Surrogate-model predictions

Within ML-estimated r2SCAN+rVV10, cubic PmPo(100)/δ-Ni2Si(100) is found to have a work of interfacial separation of 2.2 J/m^2.
I4/m Ta4N5(001) on Im-3m Fe(111) was studied in ML-estimated r2SCAN+rVV10, where its work of interfacial separation equals 2.9 J/m^2.
orthorhombic ditungsten carbide (111)/β-Mn-type Mo3Al2C(100) was studied in ML-estimated r2SCAN+rVV10, where its work of interfacial separation equals 5.37 J/m^2.
cubic carbon(100)/rock-salt nickel oxide (100) was studied in ML-estimated r2SCAN+rVV10, where its work of interfacial separation equals 1.93 J/m^2.
Within ML-estimated r2SCAN+rVV10, tetragonal CoPt(001)/tetragonal Sr3Ti2O7(001) (remark: this method failed a lab check: work of separation) is found to have a work of interfacial separation of 0.73 J/m^2.
Fm-3m TaC(100) on Fd-3m LaMg2(111) was studied in ML-estimated r2SCAN+rVV10, where its work of interfacial separation equals 2.09 J/m^2.
tetragonal niobium phosphide (103)/cubic aluminum phosphide (110) was studied in ML-estimated r2SCAN+rVV10 (remark: this method failed a lab check: work of separation), where its work of interfacial separation equals 1.14 J/m^2.
CsCl-type LiTl(100)/4H silicon carbide (10-10) was studied in ML-estimated r2SCAN+rVV10 (remark: this method failed a lab check: work of separation), where its work of interfacial separation equals 2.22 J/m^2.
Within ML-estimated r2SCAN+rVV10, β-Mo2N(101)/hexagonal LiPd(0001) is found to have a work of interfacial separation of 4.01 J/m^2.
Within ML-estimated r2SCAN+rVV10, Pnma YCuS2(101) on Pnnm Bi2O2S(021) is found to have a work of interfacial separation of 1.13 J/m^2.
Within ML-estimated r2SCAN+rVV10, cubic calcium(110)/ilmenite-type calcium stannate (10-14) (remark: this method failed a lab check: work of separation) is found to have a work of interfacial separation of 2.3 J/m^2.
trigonal tantalum hemicarbide (10-10)/tetragonal FeNi(100) was studied in ML-estimated r2SCAN+rVV10, where its work of interfacial separation equals 4.92 J/m^2.
Within ML-estimated r2SCAN+rVV10, Sr(001) on GeO2(110) (rutile structure) (remark: this method failed a lab check: a work of adhesion's change between two substrates) is found to have a work of separation (WoS) of 2.02 J/m^2.
Within ML-estimated r2SCAN+rVV10, cubic lithium chloride (100)/cubic rubidium telluride (111) is found to have a work of interfacial separation of 0.2 J/m^2.
Within ML-estimated r2SCAN+rVV10, monoclinic Ni5Ge3(100)/cubic indium antimonide (100) (remark: this method failed a lab check: work of separation) is found to have a work of interfacial separation of 2.24 J/m^2.
orthorhombic GaO2H(100)/rhombohedral Ba3Nb2O8(01-12) was studied in ML-estimated r2SCAN+rVV10, where its work of interfacial separation equals 0.69 J/m^2.
fcc platinum(111)/rhombohedral ZnPdF6(0001) was studied in ML-estimated r2SCAN+rVV10 (remark: this method failed a lab check: work of separation), where its work of interfacial separation equals 1.64 J/m^2.
orthorhombic Ti3B4(001)/orthorhombic Rb2PtS2(001) was studied in ML-estimated r2SCAN+rVV10 (remark: this method failed a lab check: work of separation), where its work of interfacial separation equals 0.28 J/m^2.
rhombohedral ZnPtF6(01-12)/4H silicon carbide (11-20) was studied in ML-estimated r2SCAN+rVV10, where its work of interfacial separation equals 2.36 J/m^2.
hexagonal Pt2Si3(0001)/orthorhombic hafnium monosilicide (001) was studied in ML-estimated r2SCAN+rVV10, where its work of interfacial separation equals 3.12 J/m^2.
Within ML-estimated r2SCAN+rVV10, cubic Co2MnSi(111)/rhombohedral nickel(II) sulfide (02-21) is found to have a work of interfacial separation of 3.3 J/m^2.
trigonal barium zincate (10-10)/tetragonal yttrium phosphate (110) was studied in ML-estimated r2SCAN+rVV10, where its work of interfacial separation equals 1.09 J/m^2.
cubic HfRu(110)/tetragonal strontium orthotitanate (001) was studied in ML-estimated r2SCAN+rVV10 (remark: this method failed a lab check: work of separation), where its work of interfacial separation equals 1.22 J/m^2.
cubic trivanadium silicide (100)/tetragonal CoPt(101) was studied in ML-estimated r2SCAN+rVV10, where its work of interfacial separation equals 4.64 J/m^2.
hcp osmium(10-10)/rhombohedral calcium cyanamide (01-12) was studied in ML-estimated r2SCAN+rVV10 (remark: this method failed a lab check: work of separation), where its work of interfacial separation equals 1.1 J/m^2.
hexagonal YGa2(0001)/MAX-phase Zr2InN(0001) was studied in ML-estimated r2SCAN+rVV10, where its work of interfacial separation equals 3.26 J/m^2.
C2/m TaSb2(001) on P-4m2 AlInAs2(112) [zincblende (110)] was studied in ML-estimated r2SCAN+rVV10 (remark: this method failed a lab check: work of separation), where its work of interfacial separation equals 1.74 J/m^2.
Within ML-estimated r2SCAN+rVV10, rhombohedral Sr3P2O8(0001)/chalcopyrite silver indium telluride (001) is found to have a work of interfacial separation of 0.31 J/m^2.
Within ML-estimated r2SCAN+rVV10, cubic YPt3(100)/L12 CuAu3(111) is found to have a work of interfacial separation of 3 J/m^2.
Within ML-estimated r2SCAN+rVV10, defect chalcopyrite zinc aluminum selenide (100)/cubic strontium titanate (100) is found to have a work of interfacial separation of 0.4 J/m^2.
hexagonal hafnium(10-11)/tetragonal copper aluminum disulfide (101) was studied in ML-estimated r2SCAN+rVV10 (remark: this method failed a lab check: work of separation), where its work of interfacial separation equals 2.31 J/m^2.
Within ML-estimated r2SCAN+rVV10, tetragonal molybdenum dioxide (101)/body-centered tetragonal indium(110) is found to have a work of interfacial separation of 1.14 J/m^2.